Estimates, from a fitted model

ML-estimated elastic modulus [GPa]:
YbY₅Co is 50
La₁.₉Ce₀.₁C₂.₅₆₆ is 98
DyTiCo is 69
V₃Ru₈ is 353
Dy₃Nb₀.₂₉Ta₀.₇₁O₇ is 204
CeMn₂ is 83
MnSiPt₂ is 137
GaGe₂ is 84